Machine-learning estimates, not calculations

- InGaZnO4 (P2/m), sulfur on the oxygen site paired with titanium at a gallium site, an ordered alloy: ML-HSE06 (remark: shallow levels aren't counted) transition level above valence band (+5/+3) 0.32 eV
- zinc-blende GaAs, complex of a Si atom occupying a Ga site and substitutional Te on the As sublattice: ML-estimated HSE06 (remark: shallow levels aren't counted) ε(+2/0) − E_V 1.22 eV
- silicon, single Si vacancy adjacent to Al occupying one Si site: ML-HSE06 (remark: shallow levels aren't counted) position of the 0/-1 level above the VBM 0.57 eV
- 4H-SiC, H interstitial in the first coordination shell of Pd at a site normally held by Si: ML-estimated HSE06 (remark: shallow levels aren't counted) energy of the +1/0 transition above the valence band top 0.43 eV
- CuAu-I ordered InGaAs2 (P-4m2), Si on the In sublattice adjacent to Fe at a site normally held by In, an ordered alloy: surrogate HSE06 (remark: shallow levels aren't counted) transition level above valence band (+1/0) 0.13 eV
- rutile SnO2 (P42/mnm), interstitial Cu beside a Ge_Sn substitution: ML-predicted HSE06 (remark: shallow levels aren't counted) E(+3/+2) − E_VBM 0.12 eV
- bulk 2H-MoS2, one Sr atom in place of a host Mo atom paired with a single Li atom replacing Mo at nearest-neighbour distance: ML-HSE06 pair binding energy at total charge 0 2.08 eV
- cubic Y2O3 (Ia-3), Ti_Y-Zr_Y complex: surrogate HSE06 E_B (neutral) 0.58 eV